Surrogate-model predictions

[ML-predicted r2SCAN+rVV10] AlAs (110) [F-43m]/BaCl2 (100) [Pnma]: ideal work of separation (W_sep) = 0.6 J m⁻²
[ML-predicted r2SCAN+rVV10] ZrPtGe (101) [Pnma]/BaAgSb (10-12) [P63/mmc] (remark: this method failed a lab check: work of separation): ideal work of separation (W_sep) = 1.5 J m⁻²
[ML-predicted r2SCAN+rVV10] Pm-3m VTc(100) on Pna21 ZnCl2(100) (remark: this method failed a lab check: work of separation): ideal work of separation (W_sep) = 1.9 J m⁻²
[ML-predicted r2SCAN+rVV10] TmTl (111) [Pm-3m]/Th3P4 (110) [I-43d] (remark: this method failed a lab check: work of separation): ideal work of separation (W_sep) = 2 J m⁻²